Values estimated by a neural network

We ran ML-r2SCAN with HSE06 band edges on an arsenic vacancy defect in tetragonal BeZnSi2As4 in I-4, #82 (remark: further charges may be stable) and found that its (1+/0) thermodynamic transition level above the valence band edge is 0.5 eV. We ran ML-r2SCAN with HSE06 band edges on an arsenic vacancy defect in tetragonal MgGa2SnAs4 (magnesium gallium tin arsenide) in I-42m, #121 (remark: further charges may be stable) and found that its (1+/0) thermodynamic transition level above the valence band edge is 0.6 eV. When Sc on Ti's site in SrSc2TiS6 in P-3m1 is calculated with ML-DD-RSH-CAM (remark: further charges may be stable), the (1+/0) thermodynamic transition level above the valence band edge is 0.1 eV. When zinc-site iron in cubic ordered ZnTe0.75Se0.25 in P-43m, #215 is calculated with ML-HSE (remark: further charges may be stable), the (1+/0) thermodynamic transition level above the valence band edge is 0.0 eV. When mercury-site erbium in tetragonal ordered Hg0.5Zn0.5S in P-4m2, #115 is calculated with ML-r2SCAN with HSE06 band edges (remark: further charges may be stable; 4f levels left out), the (1+/0) thermodynamic transition level above the valence band edge is 1.5 eV. When a fluorine vacancy defect in monoclinic Cu5Al3F24 (copper aluminum fluoride) in C2/m, #12 is calculated with ML-r2SCAN+rVV10 with HSE06 band edges (remark: further charges may be stable), the (1+/0) thermodynamic transition level above the valence band edge is 1.8 eV. When sulfur-site arsenic in changchengite (BiIrS) is calculated with ML-r2SCAN with HSE06 band edges (remark: further charges may be stable), the (1+/0) thermodynamic transition level above the valence band edge is 0.2 eV. We ran ML-r2SCAN with HSE06 band edges on oxygen-site chlorine in CaFe2O4-type strontium scandate (remark: further charges may be stable) and found that its (1+/0) thermodynamic transition level above the valence band edge is 4.9 eV. When antimony-site tellurium in cubic Na3SbO3 in I-43m, #217 is calculated with ML-DD-RSH-CAM (remark: further charges may be stable), the (1+/0) thermodynamic transition level above the valence band edge is 3.9 eV. When arsenic-site indium in triclinic FeSi4As4 in P1, #1 is calculated with ML-HSE (remark: further charges may be stable), the (1+/0) thermodynamic transition level above the valence band edge is 0.5 eV. We ran ML-r2SCAN with HSE06 band edges on oxygen-site chlorine in trigonal Ni5Pt2O9 (nickel platinum oxide) in P321, #150 (remark: further charges may be stable) and found that its (1+/0) thermodynamic transition level above the valence band edge is 2.0 eV. When an oxygen vacancy defect in monoclinic Li3TaO4 (trilithium tantalate) in P2/c, #13 is calculated with ML-r2SCAN with HSE06 band edges (remark: further charges may be stable), the (1+/0) thermodynamic transition level above the valence band edge is 4.5 eV. We ran ML-HSE on the oxygen self-interstitial in triclinic Fe2O3 (diiron trioxide) in P-1, #2 (remark: further charges may be stable) and found that its (1+/0) thermodynamic transition level above the valence band edge is 0.9 eV. We ran ML-r2SCAN with HSE06 band edges on an oxygen vacancy defect in benitoite-type KCdP3O9 (remark: further charges may be stable) and found that its (1+/0) thermodynamic transition level above the valence band edge is 1.7 eV. When Mn on Y's site in Y2S3 in Amm2 is calculated with ML-r2SCAN+rVV10 with HSE06 band edges (remark: further charges may be stable), the (1+/0) thermodynamic transition level above the valence band edge is 0.4 eV. When oxygen-site chlorine in triclinic KPr(SeO4)2 in P-1, #2 is calculated with ML-r2SCAN with HSE06 band edges (remark: further charges may be stable; 4f levels left out), the (1+/0) thermodynamic transition level above the valence band edge is 2.8 eV. When an oxygen vacancy defect in orthorhombic Sc3AlO6 (scandium aluminum oxide) in Cmc21, #36 is calculated with ML-HSE (remark: further charges may be stable), the (1+/0) thermodynamic transition level above the valence band edge is 4.4 eV. When carbon-site nitrogen in triclinic C28H34 in P-1, #2 is calculated with ML-HSE (remark: further charges may be stable), the (1+/0) thermodynamic transition level above the valence band edge is 1.1 eV. When the oxygen self-interstitial in cubic Ba16O15Se in Im-3m, #229 is calculated with ML-HSE (remark: further charges may be stable), the (1+/0) thermodynamic transition level above the valence band edge is 0.0 eV. We ran ML-r2SCAN+rVV10 with HSE06 band edges on the silicon self-interstitial in tetragonal Si11As4 in P-4m2, #115 (remark: further charges may be stable) and found that its (1+/0) thermodynamic transition level above the valence band edge is 0.6 eV. We ran ML-HSE on gallium-site silicon in triclinic Ga10Ag3As3S12 in P1, #1 (remark: further charges may be stable) and found that its (1+/0) thermodynamic transition level above the valence band edge is 2.1 eV. When Y on Zn's site in ZnAl2S4 in Fd-3m is calculated with ML-r2SCAN with HSE06 band edges (remark: further charges may be stable), the (1+/0) thermodynamic transition level above the valence band edge is 3.2 eV. When a sulfur-on-barium antisite defect in triclinic Ba3La6Mn3Se10S5 in P-1, #2 is calculated with ML-HSE (remark: further charges may be stable), the (1+/0) thermodynamic transition level above the valence band edge is 0.4 eV. When scandium-site zirconium in tetragonal Sc2WO6 (scandium tungsten oxide) in P42/mnm, #136 is calculated with ML-r2SCAN with HSE06 band edges (remark: further charges may be stable), the (1+/0) thermodynamic transition level above the valence band edge is 3.2 eV. When the antimony self-interstitial in tetragonal InLuSb2 (indium lutetium antimonide) in P-4m2, #115 is calculated with ML-HSE (remark: further charges may be stable), the (1+/0) thermodynamic transition level above the valence band edge is 0.5 eV. When the lithium self-interstitial in trigonal NaLiSi2B3 in P32, #145 is calculated with ML-r2SCAN with HSE06 band edges (remark: further charges may be stable), the (1+/0) thermodynamic transition level above the valence band edge is 1.6 eV. We ran ML-r2SCAN+rVV10 with HSE06 band edges on copper-site manganese in orthorhombic Cu2CdGeTe2Se2 in Fmm2, #42 (remark: further charges may be stable) and found that its (1+/0) thermodynamic transition level above the valence band edge is 0.6 eV. When tellurium-site fluorine in tetragonal AgCuCdSiTe4 in I-4, #82 is calculated with ML-DD-RSH-CAM (remark: further charges may be stable), the (1+/0) thermodynamic transition level above the valence band edge is 1.3 eV. When I on Se's site in Dy4(P2Se6)3 in P-1 is calculated with ML-r2SCAN+rVV10 with HSE06 band edges (remark: further charges may be stable; 4f levels left out), the (1+/0) thermodynamic transition level above the valence band edge is 1.4 eV. When P on O's site in SrC2O2P2 in R3c is calculated with ML-HSE (remark: further charges may be stable), the (1+/0) thermodynamic transition level above the valence band edge is 1.4 eV. We ran ML-HSE on bismuth-site selenium in orthorhombic Ba-Sr-Bi compound Ba2SrBi2 in Cmc21, #36 (remark: further charges may be stable) and found that its (1+/0) thermodynamic transition level above the valence band edge is 1.3 eV. When molybdenum-site rhenium in hexagonal ordered W0.5Mo0.5Se2 in P-6m2, #187 is calculated with ML-r2SCAN+rVV10 with HSE06 band edges (remark: further charges may be stable), the (1+/0) thermodynamic transition level above the valence band edge is 1.0 eV.